# A fitted model's guesses for materials that may not exist (not calculations)

Task: estimate the ML-r2SCAN meta-GGA result for melt-quenched amorphous Sb31Ga31S38 (remark: a learned potential made the glass).
Answer: static dielectric constant 20.1

Q: What does ML-r2SCAN meta-GGA give for amorphous Al75Si14B11 oxynitride with 49% N (remark: a learned potential made the glass)?
A: The static dielectric constant is 8.8.

Q: What does ML-r2SCAN meta-GGA give for melt-quenched amorphous 85.4ZrO2-10.4BaO-4.2B2O3 (mol%) (remark: a learned potential made the glass)?
A: The static dielectric constant is 20.9.

Task: estimate the ML-r2SCAN meta-GGA result for melt-quenched amorphous 94.2HfO2-5.8Lu2O3 (mol%) (remark: a learned potential made the glass).
Answer: static dielectric constant 18.7

Task: estimate the ML-r2SCAN meta-GGA result for amorphous Sn75Hf14In6Al5 oxide (remark: a learned potential made the glass).
Answer: static dielectric constant 15.0

Task: estimate the ML-r2SCAN meta-GGA result for melt-quenched amorphous 44.9Nb2O5-42MgO-13TiO2 (mol%) (remark: a learned potential made the glass).
Answer: static dielectric constant 20.4

Task: estimate the ML-r2SCAN meta-GGA result for melt-quenched amorphous 45.5SiO2-40.9SnO2-13.6Al2O3 (mol%) (remark: a learned potential made the glass).
Answer: static dielectric constant 8.1

Q: What does ML-r2SCAN meta-GGA give for melt-quenched amorphous 86SiO2-14HfO2 (mol%) (remark: a learned potential made the glass)?
A: The static dielectric constant is 4.78.

Task: estimate the ML-r2SCAN meta-GGA result for amorphous Pb70Nb24Hf6 oxide (remark: a learned potential made the glass).
Answer: static dielectric constant 22.7

Task: estimate the ML-r2SCAN meta-GGA result for melt-quenched amorphous Si66N8H26 (density 2.044 g/cm³) (remark: a learned potential made the glass).
Answer: static dielectric constant 11.8

Q: What does ML-r2SCAN meta-GGA give for melt-quenched amorphous 65HfO2-29TiO2-6SiO2 (mol%) (remark: a learned potential made the glass)?
A: The static dielectric constant is 20.1.

Task: estimate the ML-r2SCAN meta-GGA result for melt-quenched amorphous 66.7La2O3-24.6ZrO2-8.8Bi2O3 (mol%) (remark: a learned potential made the glass).
Answer: static dielectric constant 26.4